ML estimates for known or invented materials (not simulated directly):

[ML-r2SCAN+rVV10 with HSE06 band edges] cubic ScF3(100)/HgTe(100) [F-43m] interface: valence offset (film less substrate) = -6.5 eV
[ML-r2SCAN+rVV10 with HSE06 band edges] trigonal Ge2As2Te5(0001)/cubic GaAs(111)B interface, coincidence cell 2: valence offset (film less substrate) = -0.4 eV
[ML-r2SCAN+rVV10 with HSE06 band edges] tetragonal SrHBr(001)/cubic C(111) interface: valence offset (film less substrate) = 0.1 eV
[ML-r2SCAN+rVV10 with HSE06 band edges] rhombohedral NdAlO3(10-11)/rhombohedral MoS2(0001) interface (remark: 4f levels left out): valence offset (film less substrate) = -1.6 eV
[ML-r2SCAN+rVV10 with HSE06 band edges] monoclinic SrGa4O7(100)/cubic KBr(100) interface: valence offset (film less substrate) = 0.2 eV
[ML-r2SCAN+rVV10 with HSE06 band edges] orthorhombic InS(010)/orthorhombic LaRhO3(001) interface: valence offset (film less substrate) = 0.3 eV
[ML-r2SCAN+rVV10 with HSE06 band edges] hexagonal GaN(11-20)/tetragonal LaOBr(001) interface: valence offset (film less substrate) = 1.7 eV
[ML-r2SCAN+rVV10 with HSE06 band edges] tetragonal ZnF2(100)/rhombohedral GaGeTe(0001) interface: valence offset (film less substrate) = -5.4 eV
[ML-r2SCAN+rVV10 with HSE06 band edges] cubic BP(110)/cubic InP(110) interface: valence offset (film less substrate) = 0.4 eV
[ML-r2SCAN+rVV10 with HSE06 band edges] orthorhombic BaSi2O5(100)/MnCl2(100) [P42/mnm] interface: valence offset (film less substrate) = 1.6 eV
[ML-r2SCAN+rVV10 with HSE06 band edges] cubic Rb2SnCl6(110)/cubic CdS(110) interface: valence offset (film less substrate) = -2.0 eV
[ML-r2SCAN+rVV10 with HSE06 band edges] tetragonal CuAlSe2(101)/cubic Ge(100) interface, coincidence cell 2: valence offset (film less substrate) = -1.2 eV